Surrogate-model predictions

A Ga-on-C substitution complexed with a Mg-on-C substitution in 4H-SiC (P6_3mc) was studied in surrogate HSE06 (remark: shallow levels aren't counted), where its transition level above valence band (-2/-3) equals 2.86 eV. Within estimated HSE06, La on Hf's site next to W on Hf's site in HfO2 (Pca21) (remark: shallow levels aren't counted) is found to have a transition level above valence band (-4/-5) of 5.52 eV.